formula, space group, case, method, remark, formation energy (EF = Eg/2) [eV]
TcFrO4, "I41/a, #88", "interstitial francium, in the growth that favours it most", ML-r²SCAN with HSE06 band edges, further charges may be stable, 0.20
InMg2AgSe4, "Cm, #8", "calcium replacing magnesium, in the growth that favours it most", ML-r²SCAN+rVV10 with HSE06 band edges, further charges may be stable, 0.57